Under ambient conditions, PtSnZr has an ML-estimated thermal conductivity of 0.096 W/(cm K).
Under ambient conditions, EuMn2Bi2 has an ML-estimated thermal conductivity of 0.0470 W/(cm K).
Under ambient conditions, GeNb3Se6 has an ML-estimated thermal conductivity of 0.0189 W/(cm K).
Under ambient conditions, GaGd3Te6 has an ML-estimated thermal conductivity of 0.00404 W/(cm K).